At the ML-DD-RSH-CAM level, I on Se's site in K2SeO3 (P-3) (remark: further charges may be stable) shows a (+/0) level relative to the valence band maximum of 4.16 eV.
According to ML-hybrid DFT (HSE06), an Y atom occupying a Cd lattice site in CdS (cadmium(II) sulfide) (#186) (remark: further charges may be stable) has a (+/0) level relative to the valence band maximum of 2.16 eV.
At the ML-r2SCAN with HSE06 band edges level, antisite Mn on the N sublattice in MnH4N2 (#7) (remark: further charges may be stable) shows a (+/0) level relative to the valence band maximum of 1.39 eV.
At the ML-DFT (r2SCAN) level, a Pt atom occupying a Sn lattice site in SnO2 (tin(IV) oxide) (#136) (remark: further charges may be stable) shows a (+/0) level relative to the valence band maximum of 0.61 eV.